# Approximate values from a learned model for possibly hypothetical materials

Compound; Space group; System; Theory; Result
Cs₃W₂N₅; I4₁, tetragonal; (101) surface, from the bulk band edges; ML-HSE06 hybrid DFT; ionization potential 3.9 eV
NaZr2N3; C2/m; Zr migration by the vacancy mechanism, charge: 2, path: the easiest; ML-HSE06 on a learned potential's paths; migration barrier 2.5 eV